The (10-10) face of strontium iridium oxide (SrIr2O6) (space group #162) (from the bulk band edges) was studied in ML-r²SCAN, where its valence band maximum below the vacuum level equals 5.1 eV.
Within ML-HSE06, the (112) face of calcium osmium oxide (CaOs2O6) (space group #26) (from the bulk band edges) is found to have a valence band maximum below the vacuum level of 6.5 eV.
Within ML-r²SCAN, the (10-2) surface of NaBiTiO4 (space group P21/c) (from the bulk band edges) is found to have a valence band maximum below the vacuum level of 5.6 eV.
The (10-2) face of TaSb2H3O9 (space group #14) (from the bulk band edges) was studied in ML-HSE06, where its valence band maximum below the vacuum level equals 9.0 eV.
Within ML-r2SCAN+rVV10, the (001) face of Na2ZrP2O7 (space group #5) (from the bulk band edges) is found to have a valence band maximum below the vacuum level of 4.9 eV.
Within ML-HSE06, the (10-10) face of Cu2MoCl2O10 (space group #176) (from the bulk band edges) is found to have a valence band maximum below the vacuum level of 8.9 eV.
Within ML-HSE06, the (0001) surface of Ba6Li4TaB3N10 (space group R3) (from the bulk band edges) is found to have a valence band maximum below the vacuum level of 2.6 eV.
The (130) surface of Ba2Sr3Nb10O30 (space group C2) (from the bulk band edges) was studied in ML-HSE06, where its valence band maximum below the vacuum level equals 7.2 eV.
Within ML-HSE06, the (10-11) face of LiP4Tc2H13 (space group #194) (from the bulk band edges) is found to have a valence band maximum below the vacuum level of 5.7 eV.
Within ML-r²SCAN, the (001) surface of Sr2HfO4 (space group I4/mmm) (from the bulk band edges) is found to have a valence band maximum below the vacuum level of 4.4 eV.
Within ML-HSE06, the (011) face of gadolinium lutetium oxide (Gd5Lu3O12) (space group #24) (from the bulk band edges) is found to have a valence band maximum below the vacuum level of 5.7 eV.
The (101) face of ZnSiSb2 (space group #122) (from the bulk band edges) was studied in ML-HSE06, where its valence band maximum below the vacuum level equals 4.5 eV.
Within ML-r2SCAN+rVV10, the (110) face of Cs14SnSe3Cl12 (space group #225) (from the bulk band edges) is found to have a valence band maximum below the vacuum level of 3.7 eV.
Within ML-r²SCAN, the (100) face of titanium rhodium arsenide (TiRhAs) (space group #216) (from the bulk band edges) is found to have a valence band maximum below the vacuum level of 4.4 eV.
Within ML-HSE06, the (001) face of orthoferrite TmFeO3 (from the bulk band edges) (remark: 4f levels left out) is found to have a valence band maximum below the vacuum level of 6.3 eV.
Within ML-HSE06, the (021) face of barium titanium oxide (Ba2Ti3O8) (space group #59) (from the bulk band edges) is found to have a valence band maximum below the vacuum level of 6.7 eV.
The (100) surface of GaF3 (space group Pm-3m) (from the bulk band edges) was studied in ML-r²SCAN, where its valence band maximum below the vacuum level equals 11.5 eV.
The (010) surface of CsCdCuS2 (space group Cmme) (from the bulk band edges) was studied in ML-r2SCAN+rVV10, where its valence band maximum below the vacuum level equals 2.8 eV.
The (110) face of KMnHAs3O10 (space group #15) (from the bulk band edges) was studied in ML-r2SCAN+U, where its valence band maximum below the vacuum level equals 6.7 eV.
The (110) face of calcium aluminum phosphide (Ca3AlP3) (space group #8) (from the bulk band edges) was studied in ML-HSE06, where its valence band maximum below the vacuum level equals 3.5 eV.
The (10-2) face of HfGe3O8 (space group #2) (from the bulk band edges) was studied in ML-HSE06, where its valence band maximum below the vacuum level equals 8.7 eV.
The (10-10) surface of La3MnGaSe7 (space group P63) (from the bulk band edges) was studied in ML-HSE06, where its valence band maximum below the vacuum level equals 5.6 eV.
The (10-17) face of sodium yttrium uranium sulfide (Na3Y3US8) (space group #166) (from the bulk band edges) was studied in ML-r2SCAN+rVV10, where its valence band maximum below the vacuum level equals 4.5 eV.
The (011) surface of GdTiCu3TeO4 (space group F222) (from the bulk band edges) was studied in ML-r²SCAN, where its valence band maximum below the vacuum level equals 4.4 eV.